Wherever a method is named below, the value is a machine-learned estimate of what it would give, not a calculation or measurement. Some random noise has been added.

For the Se-on-Ge substitution in the interfacial region of TiSi/Ge(110) (remark: an idealized interface), the segregation energy (dopant energy at the best interface site minus that inside the semiconductor) at the estimated r²SCAN level of theory is -3.2 eV.
In this work, the relaxed separation work (lower of the values for leaving the impurity on the film or on the substrate) for the Au(111)/Sc$_2$O$_3$(110) interface after the addition of B at an areal density of 11.0 nm^-2 (remark: not checked against measurements) at the estimated r²SCAN level is 1.6 J m-2.
For one Fe atom in an interstitial position placed at the a-HfSiO$_4$-on-Si(001) interface (remark: an idealized interface; a learned potential made the glass), the bulk-to-interface transfer energy (dopant energy at the best interface site minus that in the semiconductor) at the estimated r²SCAN level of theory is -0.21 eV.
Applied to Sn incorporated on the Ge sublattice paired with S incorporated on the Ge sublattice in zinc-blende Si0.5Ge0.5 (F-43m, chemically ordered alloy), estimated HSE gives the binding energy of the complex (positive if bound) for neutral defects as 0.5 eV.
Property: cumulative binding energy; system: the vacancy-dopant cluster SnIn3V in diamond cubic silicon (Fd3̄m) (remark: all defects neutral); estimated HSE value: about 6.0 eV.
The value we adopt for the estimated HSE binding energy (positive if they attract) (between neutral defects) of the O–S complex (O_Ge–S_i) in diamond-cubic germanium is 2.15 eV.
For an Al-on-Ge substitution paired with a B-on-Si substitution (Al$_{\mathrm{Ge}}$–B$_{\mathrm{Si}}$) in zinc-blende Si$_{0.5}$Ge$_{0.5}$ (modeled as an ordered alloy), the binding energy E$_b$ (positive = bound) for neutral pair from neutral constituents expected from estimated HSE is about 0.8 eV.
Estimated HSE predicts the binding energy (isolated defects minus complex) for neutral pair from neutral constituents for a C(Si)-Zr(i) pair in Si-I to be 0.4 eV.
Applied to Al_Ga–Co_Ga in beta-Ga₂O₃ (C2/m), estimated HSE gives the E_bind for neutral defects (energy released on pairing) as 0.68 eV.
